Surrogate-model predictions

| compound | symmetry | case | method | result |
|---|---|---|---|---|
| monoclinic HfO2 | - | As_O-Sn_Hf complex | ML-hybrid DFT (HSE06) | complex binding energy (neutral pair from neutral constituents, isolated defects minus complex) 0.63 eV |
| wurtzite AlN | P63mc | interstitial C next to interstitial Cr | ML-hybrid DFT (HSE06) | complex binding energy ((C_i-Cr_i)^{•••} formed from C_i^{•} + Cr_i^{••}, isolated defects minus complex) -0.12 eV |
| 3C-SiC | - | W–vacancy pair moving on the C sublattice, 2- charge state | ML-estimated DFT (r2SCAN) | migration barrier 4.72 eV |